Surrogate-model predictions

ML-estimated r²SCAN+rVV10 gives the Yb(100)/perovskite CaSnO3(010) interface (remark: this method failed a lab check: work of separation) a work of separation per unit area of 3.05 J/m2. ML-estimated r²SCAN+rVV10 gives Fm-3m KH(110) on Pnma GdScO3(001) a work of separation per unit area of 0.9 J/m2. ML-estimated r²SCAN+rVV10 predicts that the NdSe(100)/YCuO2(11-22) interface (remark: this method failed a lab check: work of separation) has a work of separation per unit area of 1.36 J/m2. ML-estimated r²SCAN+rVV10 gives R-3m As(0001) on Pm-3m NbRh3(100) a work of separation per unit area of 2.56 J/m2. ML-estimated r²SCAN+rVV10 gives the TaN(11-20) (P-6m2)/Sn(100) interface a work of separation per unit area of 2.55 J/m2. ML-estimated r²SCAN+rVV10 gives the Cu2ZnSnS4(001)/La2Sn2O7(100) interface a work of separation per unit area of 2.21 J/m2. ML-estimated r²SCAN+rVV10 gives Pnma ZrPtGe(100) on I4/mmm VNi3(001) a work of separation per unit area of 4.04 J/m2. ML-estimated r²SCAN+rVV10 gives P4/nmm TmOI(001) on Pn-3m Ag2O(100) a work of separation per unit area of 0.53 J/m2. ML-estimated r²SCAN+rVV10 predicts that the Ga2Se3(010)/ScNiSb(110) interface has a work of separation per unit area of 1.29 J/m2. ML-estimated r²SCAN+rVV10 gives La(001) on top of HfSi(111) (remark: this method has passed no lab check, and failed one on pairs that react) an interface separation energy of 2.35 J/m2. ML-estimated r²SCAN+rVV10 predicts that I4/mmm In(101) on Fm-3m Ca(110) has a work of separation per unit area of 1.77 J/m2. ML-estimated r²SCAN+rVV10 gives Fm-3m La(110) on P-6m2 MoP(10-10) a work of separation per unit area of 3.25 J/m2. ML-estimated r²SCAN+rVV10 predicts that the NdPt2(100)/GdScO3(100) interface (remark: this method failed a lab check: work of separation) has a work of separation per unit area of 1.93 J/m2. ML-estimated r²SCAN+rVV10 gives P63/mmc Sm(0001) on Fm-3m ThSe(100) a work of separation per unit area of 1.59 J/m2. ML-estimated r²SCAN+rVV10 gives Pnnm RuSb2(110) on R-3m LaCuO2(01-12) a work of separation per unit area of 0.59 J/m2. ML-estimated r²SCAN+rVV10 predicts that the RuAl(100)/Bi2Ru2O7(111) interface has a work of separation per unit area of 3.19 J/m2.